Estimated by a model fitted to DFT

Q: What does ML-estimated r²SCAN+rVV10 give for Im-3m Ta(110) on I-4 Zr3Te(110)?
A: The work of separation is 3.9 J m-2.

Q: What does ML-estimated r²SCAN+rVV10 give for F-43m BAs(111)A on P3m1 CuScS2(11-20)?
A: The work of separation is 1.5 J m-2.

Q: What does ML-estimated r²SCAN+rVV10 give for tetragonal MoO₂ (001) deposited on HfSiS (001)?
A: The work of separation is 1.7 J m-2.

Q: What does ML-estimated r²SCAN+rVV10 give for an Ag (111)/HfC (110) (rock salt type) stack (remark: this method has passed no lab check, and failed one on pairs that react)?
A: The work of separation is 2.7 J m-2.